Output of a DFT surrogate for materials that may not exist (not simulated directly):

When KBr(110) [Fm-3m] on BaF2(110) [Fm-3m] is calculated with ML-r2SCAN+rVV10 with HSE06 band edges, the VBO (KBr − BaF2) is 2.74 eV. When AgTl on Al2O3 is calculated with ML-DFT-r2SCAN (remark: a learned potential made the glass; this method failed a lab check), the WF_eff is 3.82 eV. When the (001) face of PrB2O4Cl [P21] (from the bulk band edges) is calculated with ML-DFT-r2SCAN (remark: 4f levels left out), the E_vac − E_VBM is 8.26 eV. We ran ML-r2SCAN+rVV10 on the (101) face of CsMg4Sb3 [P4/mmm] and found that its surface energy is 0.45 J m⁻². When the (01-15) surface of Hf2Ag2SeS [R3m] is calculated with an ML model of the study of adsorption in HSE06+D4 (starting from r2SCAN's structures), the N adsorption energy (HSE06+D4) is -1.63 eV. We ran ML-HSE06 with spin–orbit coupling on a Cd0.75Mg0.25S0.4375Se0.5625/In0.875Ga0.125As0.125P0.875 heterostructure on ZnTe(110) (remark: this method failed a lab check) and found that its CBO (In0.875Ga0.125As0.125P0.875 − Cd0.75Mg0.25S0.4375Se0.5625) is -0.26 eV. When Bi3Ga5O12 [C2/c] is calculated with ML-DFT-r2SCAN, the formation enthalpy is -1.78 eV per atom. We ran ML-DFT-r2SCAN on V2Cu2Ge [I-4m2] and found that its bulk modulus K is 149 GPa. We ran ML-r2SCAN+rVV10 on a-Ge17Se18Te65 (remark: a learned potential made the glass) and found that its Young's modulus is 18.1 GPa. We ran ML-HSE06 with spin–orbit coupling on an Al0.4375Ga0.5625P0.6875Sb0.3125/Ge0.21875Si0.78125 heterostructure on Si(110) (remark: this method failed a lab check) and found that its CBO (Si0.78125Ge0.21875 − Al0.4375Ga0.5625P0.6875Sb0.3125) is 0.08 eV. When Zr4HfAs2C2 [P-6m2] is calculated with ML-DFT-r2SCAN, the formation enthalpy is -1.12 eV per atom. When K7YIrTa7O24 [C2/c] is calculated with ML-DFT-HSE06, the estimated band gap E_g is 2.63 eV.